Estimated by a model fitted to DFT

Pmmn Ag3Sn(100) on Fddd RuAl2(111) / ML-predicted r2SCAN+rVV10 (remark: this method failed a lab check: work of separation) / work of separation 2.08 J/m²
MgH2 (100)/TiO2 (110) [P42/mnm] / ML-predicted r2SCAN+rVV10 / work of separation 1.09 J/m²
BaPd (010)/OsSi (110) / ML-predicted r2SCAN+rVV10 (remark: this method failed a lab check: work of separation) / work of separation 2.08 J/m²
Sr2B2O5 (101)/RhF3 (01-12) / ML-predicted r2SCAN+rVV10 / work of separation 0.89 J/m²